Estimates only: a machine-learned model predicted what each named method would give, and no value below is a calculation or measurement. Some random noise has been added.

The segregation energy (negative when the best interface site is more stable than a site inside the semiconductor) that ML-r2SCAN assigns to an interstitial Pd atom at the boundary between Ge(110) and a film of MoSi2 (remark: an idealized interface) is about -1.2 eV.
Turning to one S atom in place of a host Si atom at the interface of Si(001) with an overlayer of amorphous Ga0.7La0.3O1.5 (remark: an idealized interface; a learned potential made the glass), the ML-r2SCAN segregation energy per dopant atom amounts to -1.1 eV.
When a substitutional C atom located at the SiGe(110)/Pt boundary (remark: an idealized interface) is treated with ML-r2SCAN, the interfacial segregation energy is -0.6 eV.
With the ML-r2SCAN functional, the best-site segregation energy (interface minus semiconductor interior) for an interstitial Ni atom at an interface site in the amorphous Dy2O3/SiGe(001) stack (remark: an idealized interface; a learned potential made the glass) works out to 0.0 eV.
Property: best-site segregation energy; system: an interstitial Fe atom at the plane of contact between Ni3Ge (Cu3Au type) and Ge(111) (remark: an idealized interface); ML-r2SCAN value: about -2.48 eV.
[ML-r2SCAN] The segregation energy (minimum dopant energy over interface sites minus its energy within the semiconductor) for a substitutional B atom at the interface of Si(111) with an overlayer of Y3Ge5 (remark: an idealized interface) is -0.5 eV.
Our ML-r2SCAN estimate of the segregation energy for a substitutional Se atom at the boundary between Si(110) and a film of HfZn2 (remark: an idealized interface) is -2.34 eV.
Method: ML-r2SCAN; property: best-site segregation energy; structure: Te on the Si sublattice located at the SiGe(001)/Er5Si3 boundary (remark: an idealized interface); value: -2.3 eV.
Here the interfacial dopant segregation energy for interstitial Al in the interfacial region of SrSi/Si(110) (remark: an idealized interface) is given by ML-r2SCAN as -2.7 eV.
Here the segregation energy (minimum dopant energy over interface sites minus its energy within the semiconductor) for substitutional Sn at an interface site in the Pd2Ge/Si(111) stack (remark: an idealized interface) is given by ML-r2SCAN as -0.6 eV.
The ML-r2SCAN data give the dopant segregation energy (positive if the dopant prefers the semiconductor interior to every interface site) for one Pd atom in an interstitial position in the interfacial region of amorphous Lu2O3/Ge(001) (remark: an idealized interface; a learned potential made the glass) as -0.7 eV.
With the ML-r2SCAN functional, the solute segregation energy (energy with the dopant at its preferred interface site less that with it in the semiconductor) for one Co atom in an interstitial position at the buried interface of Hf3Ge2 (U3Si2 type)-covered Si(001) (remark: an idealized interface) works out to -2.21 eV.
